Neural-network predictions.

Calculations on ordered Mg0.8Zn0.2S [I-4m2, #119] with ML-HSE06 yield a predicted Eg of 4.1 eV.
With ML-r2SCAN, we obtain for the neutral scandium vacancy in scandium cobalt boride (Sc2CoB6) [Pbam, #55] (Sc-rich regime) a ΔEf of 4.7 eV.
Calculations on Ta3MgLaSr5O15 [P4/nmm, #129] with ML-r2SCAN yield a static dielectric constant ε0 of 41.
With ML-r2SCAN, we obtain for a CdGa electrode on a-Al2O3, interfacial oxygen 7 nm⁻² (remark: a learned potential made the glass) a rigid work of separation of 2.9 J/m2.
With ML-LDA, we obtain for hafnium niobium carbide (HfNb3C2) [R-3m, #166] a bulk modulus B of 220 GPa.
Calculations on Sc/Pb site exchange in Pb2OsScZr5O9 [R-3m, #166] (charge: 0) with ML-r2SCAN yield a ΔE for site exchange of a nearby atom pair of 2.9 eV.
Calculations on Cd11BaTe8Se4 [P63mc, #186] with ML-r²SCAN+rVV10 yield a formation energy per atom of -0.7 eV/atom.
With ML-r²SCAN+rVV10, we obtain for a neutral S vacancy in MgZnS2 [R3m] (S-rich) a ΔEf of 4.2 eV.